Estimated by a model fitted to DFT

ML-predicted r2SCAN+rVV10 gives P63/mmc Mo2GaC(0001) on R-3m HgIn(10-14) a work of interfacial separation of 2.91 J/m2.

ML-predicted r2SCAN+rVV10 gives a TiSi2(001) [Fddd]/cubic GaAs(111)A junction (remark: this method failed a lab check: work of separation) a work of interfacial separation of 1.45 J/m2.

ML-predicted r2SCAN+rVV10 gives an orthorhombic AlGaN2(010) [wurtzite (10-10)]/rhombohedral TeO3(01-12) junction a work of interfacial separation of 1.83 J/m2.

ML-predicted r2SCAN+rVV10 gives the interface between Ce(111) and Pb-terminated PbTiO3(100) (remark: this method failed a lab check: a work of adhesion's change between two substrates) a work of separation (WoS) of 1.41 J/m2.

ML-predicted r2SCAN+rVV10 predicts that a hexagonal AlB2(0001)/rhombohedral Ti8C5(0001) junction has a work of interfacial separation of 6.78 J/m2.

ML-predicted r2SCAN+rVV10 gives an orthorhombic W2C(101)/tetragonal WSi2(101) junction a work of interfacial separation of 3.93 J/m2.

ML-predicted r2SCAN+rVV10 gives a tetragonal Ta2Ni(110)/monoclinic Ag2ZnSiO4(010) junction (remark: this method failed a lab check: work of separation) a work of interfacial separation of 3.51 J/m2.

ML-predicted r2SCAN+rVV10 gives a tetragonal TiGa3(112)/orthorhombic NiGe(001) junction a work of interfacial separation of 2.4 J/m2.

ML-predicted r2SCAN+rVV10 gives a tetragonal Pd4S(001)/rhombohedral Ga2O3(01-12) junction (remark: this method failed a lab check: work of separation) a work of interfacial separation of 1.93 J/m2.

ML-predicted r2SCAN+rVV10 gives P-6m2 ZrTe(11-20) on Pm-3m Ca3SnO(110) (remark: this method failed a lab check: work of separation) a work of interfacial separation of 1.37 J/m2.

ML-predicted r2SCAN+rVV10 gives a hexagonal Dy(0001)/cubic HoTe(100) junction a work of interfacial separation of 1.56 J/m2.

ML-predicted r2SCAN+rVV10 predicts that Pm-3m ScRh3(100) on Fd-3m YPt2(110) has a work of interfacial separation of 3.51 J/m2.

ML-predicted r2SCAN+rVV10 gives a cubic Pd13Te3(100)/tetragonal IrO2(110) junction a work of interfacial separation of 2.38 J/m2.

ML-predicted r2SCAN+rVV10 gives the interface between Ag(001) and B-terminated TaB2(0001) (remark: this method has passed no lab check, and failed one on pairs that react) a work of separation (WoS) of 2.23 J/m2.

ML-predicted r2SCAN+rVV10 gives Fm-3m Au(110) on Fm-3m GeTe(111) (remark: this method failed a lab check: work of separation) a work of interfacial separation of 1.25 J/m2.

ML-predicted r2SCAN+rVV10 gives a tetragonal NiSi3P4(100)/rhombohedral CaCO3(10-14) junction a work of interfacial separation of 0.28 J/m2.

ML-predicted r2SCAN+rVV10 gives a cubic Tl2PtCl6(111)/hexagonal InN(0001)A junction a work of interfacial separation of 1.22 J/m2.

ML-predicted r2SCAN+rVV10 predicts that an orthorhombic GeSe(100)/orthorhombic CaPtO3(010) junction has a work of interfacial separation of 1.08 J/m2.

ML-predicted r2SCAN+rVV10 gives Cr(110) on TiSi(001) (FeB structure) (remark: this method has passed no lab check, and failed one on pairs that react) a work of separation (WoS) of 3.59 J/m2.

ML-predicted r2SCAN+rVV10 predicts that a cubic PtAl(100)/cubic InTe(100) junction has a work of interfacial separation of 1.23 J/m2.

ML-predicted r2SCAN+rVV10 gives P63/mmc PtSb(10-10) on I41/amd ScVO4(101) (remark: this method failed a lab check: work of separation) a work of interfacial separation of 0.47 J/m2.

ML-predicted r2SCAN+rVV10 gives a cubic Pb(100)/cubic Ni3Si(100) junction a work of interfacial separation of 2.98 J/m2.

ML-predicted r2SCAN+rVV10 gives a tetragonal Ba2OTe(001)/orthorhombic MgNb2O6(110) junction a work of interfacial separation of 0.72 J/m2.

ML-predicted r2SCAN+rVV10 predicts that Cmcm HfSi2(021) on Fm-3m Pt(111) has a work of interfacial separation of 4.56 J/m2.

ML-predicted r2SCAN+rVV10 gives a tetragonal MoSi2(110)/cubic Pt(111) junction a work of interfacial separation of 4.51 J/m2.

ML-predicted r2SCAN+rVV10 gives a cubic LiGa(100)/tetragonal RuO2(110) junction a work of interfacial separation of 2.77 J/m2.

ML-predicted r2SCAN+rVV10 gives Fm-3m Th(100) on Pm-3m TmAu(110) a work of interfacial separation of 2.19 J/m2.

ML-predicted r2SCAN+rVV10 predicts that a hexagonal V2AlC(0001)/cubic NdMg2(111) junction has a work of interfacial separation of 2.98 J/m2.

ML-predicted r2SCAN+rVV10 gives a trigonal Sb2Te(0001)/cubic Al(100) junction a work of interfacial separation of 0.7 J/m2.

ML-predicted r2SCAN+rVV10 predicts that Fd-3m HfMo2(111) on P2/c ScNbO4(010) (remark: this method failed a lab check: work of separation) has a work of interfacial separation of 2.27 J/m2.

ML-predicted r2SCAN+rVV10 gives a cubic YH2(110)/cubic PtSn2(110) junction a work of interfacial separation of 1.6 J/m2.

ML-predicted r2SCAN+rVV10 gives a cubic AcH2(110)/tetragonal Ta3B2(111) junction a work of interfacial separation of 1.83 J/m2.